Surrogate-model predictions

{"compound": "theta-alumina", "system": "Ni-Hf pair (Ni_i–Hf_Al)", "method": "ML-HSE06", "remark": "shallow levels aren't counted", "transition level above valence band (+1/0) [eV]": 5.33}
{"compound": "monoclinic hafnium oxide", "space_group": "P21/c", "system": "Ni-Li pair (Ni_Hf–Li_Hf)", "method": "estimated HSE06", "remark": "shallow levels aren't counted", "transition level above valence band (+1/0) [eV]": 0.68}